Crystal & Theory & Remark & Result \\
\hline
Ga0.125Al0.875Sb/Ga0.0625Al0.9375Sb heterojunction, coherently strained to (001)-oriented In0.625Al0.375As & ML-HSE06+SOC & this method failed a lab check & Ev(Al0.875Ga0.125Sb) - Ev(Al0.9375Ga0.0625Sb) 0.03 eV \\
InP/Al0.5625In0.4375As heterojunction, coherently strained to (001)-oriented AlP0.125Sb0.875 & ML-HSE06+SOC & this method failed a lab check & Ev(InP) - Ev(In0.4375Al0.5625As) -0.14 eV \\
InP0.9375As0.0625/Al0.5625In0.4375Sb heterojunction, coherently strained to (001)-oriented GaSb & ML-HSE06+SOC & this method failed a lab check & Ev(InAs0.0625P0.9375) - Ev(In0.4375Al0.5625Sb) -0.73 eV \\
CdSe/Al0.875In0.125Sb heterojunction, coherently strained to (001)-oriented InAs & ML-HSE06+SOC & this method failed a lab check & Ev(CdSe) - Ev(In0.125Al0.875Sb) -1.26 eV \\
In0.625Al0.3125Ga0.0625Sb/CdTe heterojunction, coherently strained to (001)-oriented CdTe & ML-HSE06+SOC & this method failed a lab check & Ev(In0.625Al0.3125Ga0.0625Sb) - Ev(CdTe) 0.61 eV \\
AlP0.8125As0.1875/AlAs0.6875P0.1875Sb0.125 heterojunction, coherently strained to (001)-oriented AlAs0.75Sb0.25 & ML-HSE06+SOC & this method failed a lab check & Ev(AlAs0.1875P0.8125) - Ev(AlAs0.6875P0.1875Sb0.125) -0.34 eV \\
Al0.6875In0.3125N/Al0.9375In0.0625N heterojunction, coherently strained to (0001)-oriented GaN & ML-HSE06+SOC & this method failed a lab check & Ev(In0.3125Al0.6875N) - Ev(In0.0625Al0.9375N) 0.52 eV \\
InP0.625As0.375/Ga0.375In0.625As heterojunction, coherently strained to (001)-oriented In0.125Al0.875Sb & ML-HSE06+SOC & this method failed a lab check & Ev(InAs0.375P0.625) - Ev(In0.625Ga0.375As) -0.25 eV \\
MgSe/Ga0.375Al0.625As heterojunction, coherently strained to (001)-oriented GaAs & ML-HSE06+SOC & this method failed a lab check & Ev(MgSe) - Ev(Al0.625Ga0.375As) -1.58 eV \\
In0.5Ga0.5As0.5625Sb0.4375/GaSb0.9375As0.0625 heterojunction, coherently strained to (001)-oriented In0.625Al0.375As & ML-HSE06+SOC & this method failed a lab check & Ev(In0.5Ga0.5As0.5625Sb0.4375) - Ev(GaAs0.0625Sb0.9375) -0.27 eV \\
In0.125Ga0.875As0.8125P0.1875/Al0.6875In0.3125P heterojunction, coherently strained to (110)-oriented Ge & ML-HSE06+SOC & this method failed a lab check & Ev(In0.125Ga0.875As0.8125P0.1875) - Ev(In0.3125Al0.6875P) 0.78 eV \\
Al0.5625In0.4375As/In0.6875Al0.3125As0.625P0.375 heterojunction, coherently strained to (110)-oriented CdSe & ML-HSE06+SOC & this method failed a lab check & Ev(In0.4375Al0.5625As) - Ev(In0.6875Al0.3125As0.625P0.375) 0.01 eV \\
AlP/GaP0.8125As0.1875 heterojunction, coherently strained to (110)-oriented Ge & ML-HSE06+SOC & this method failed a lab check & Ev(AlP) - Ev(GaAs0.1875P0.8125) -0.69 eV \\
InAs/In0.1875Ga0.8125As0.1875Sb0.8125 on AlAs0.5625Sb0.4375(001) & ML-HSE06+SOC & this method failed a lab check & Ev(InAs) - Ev(In0.1875Ga0.8125As0.1875Sb0.8125) -0.62 eV \\
Sn0.125Si0.875/Sn0.0625Si0.9375 heterojunction, coherently strained to (110)-oriented Si & ML-HSE06+SOC & this method failed a lab check & Ev(Si0.875Sn0.125) - Ev(Si0.9375Sn0.0625) 0.25 eV \\
In0.75Ga0.25As0.8125Sb0.1875/In0.875Ga0.125As0.375P0.625 heterojunction, coherently strained to (001)-oriented GaSb & ML-HSE06+SOC & this method failed a lab check & Ev(In0.75Ga0.25As0.8125Sb0.1875) - Ev(In0.875Ga0.125As0.375P0.625) 0.26 eV \\